Neural-network predictions for materials that may not exist

formula & method & remark & separation work [J m⁻²] \\
\hline
kesterite-type Cu$_2$ZnSnS$_4$(100) with a trigonal BaSb$_2$O$_6$(11$\bar{2}$0) overlayer & ML-r²SCAN+rVV10 & this method failed a lab check & 0.92 \\